ML estimates (not simulated directly)

Q: What does ML-r2SCAN meta-GGA give for PdPt9Ga2 intermetallic [P4/mmm]?
A: The unscreened plasma energy (minimum over polarisation directions) is 3.59 eV.

Task: estimate the ML-r2SCAN meta-GGA result for Sc4TiZn5 [P4/mnc].
Answer: unscreened plasma energy (minimum over polarisation directions) 2.90 eV

Task: estimate the ML-r2SCAN meta-GGA result for Pt3BBi [C2/m].
Answer: unscreened plasma energy (minimum over polarisation directions) 3.67 eV

Q: What does ML-r2SCAN meta-GGA give for Ca3La2Cu6Bi2Se5 [Pmmm]?
A: The unscreened plasma energy (minimum over polarisation directions) is 0.33 eV.

Task: estimate the ML-r2SCAN meta-GGA result for CaNiPtGa2 [P4/nmm].
Answer: unscreened plasma energy (minimum over polarisation directions) 3.58 eV

Q: What does ML-r2SCAN meta-GGA give for ZrRh4Zn2Sn intermetallic [P4/mmm]?
A: The unscreened plasma energy (minimum over polarisation directions) is 3.08 eV.

Q: What does ML-r2SCAN meta-GGA give for Pt3Zn3Al2Y2Ca [Pmm2]?
A: The unscreened plasma energy (minimum over polarisation directions) is 2.94 eV.

Task: estimate the ML-r2SCAN meta-GGA result for BaIrMgSn [Amm2].
Answer: unscreened plasma energy (minimum over polarisation directions) 1.87 eV

Q: What does ML-r2SCAN meta-GGA give for Ir10Cu4Ga2NbBe5 [Pmc21]?
A: The unscreened plasma energy (minimum over polarisation directions) is 3.02 eV.

Task: estimate the ML-r2SCAN meta-GGA result for Ni5Ga4Sn intermetallic [C2/m].
Answer: unscreened plasma energy (minimum over polarisation directions) 4.73 eV

Task: estimate the ML-r2SCAN meta-GGA result for Co3Cu5 [Fdd2].
Answer: unscreened plasma energy (minimum over polarisation directions) 5.49 eV

Task: estimate the ML-r2SCAN meta-GGA result for the silver arsenide Ag2As [Cmcm].
Answer: unscreened plasma energy (minimum over polarisation directions) 4.23 eV